Estimates only: a machine-learned model predicted what each named method would give, and no value below is a calculation or measurement. Some random noise has been added.

Checked the estimated HSE06 binding energy (drop in energy from two distant neutral defects to one neutral pair) for the Ca_La substitutional defect and the Cd_La substitutional defect on neighbouring sites in rhombohedral LaAlO3 and got 0.1 eV.
The work of separation after relaxation obtained with estimated r2SCAN for the interface between Cu3Au(111) and AlF3(10-10) (rhombohedral trifluoride structure) containing an amount of S equivalent to 1/2 ML (remark: not checked against measurements) is 0.05 J/m2.
System: the 1NN complex of Zr at an interstitial site with the As-on-W substitution in WS2 (P63/mmc); functional: estimated HSE06; pair binding energy (energy of the isolated neutral defects minus that of the neutral pair): 1.91 eV.
Property: relaxed work of adhesion; system: the Sn(100)/ε-TaN-type TaN(10-11) stack with Mg impurities at 1.2e15 cm⁻² between the layers (remark: not checked against measurements); estimated r2SCAN value: 1.5 J/m2.
Result for N substituting for Si at the Hf2Si (CuAl2 type)/SiGe(001) interface (remark: an idealized interface), estimated r2SCAN level, segregation energy (energy change on moving the dopant from inside the semiconductor to its most stable interface site): -4.2 eV.
The estimated HSE06 binding energy (drop in energy from two distant neutral defects to one neutral pair) for the 1NN complex of Co substituting for Si with P on the Si sublattice in Si (Fd-3m) is 1.8 eV.
